HfZn2 on top of AlGaN2(0001)
functional: ML-r2SCAN with HSE06 band edges
remark: this method failed a lab check
Schottky barrier to the conduction band: 0.87 eV

Sr0.5Pb0.5Zr0.75Sn0.25O3/Ba0.5Sr0.5HfO3 heterojunction on Sr0.5Pb0.5SnO3(001)
functional: an ML model of a dielectric-dependent hybrid + SOC
remark: this method failed a lab check
hole barrier from Sr0.5Pb0.5Zr0.75Sn0.25O3 into Ba0.5Sr0.5HfO3: 1.19 eV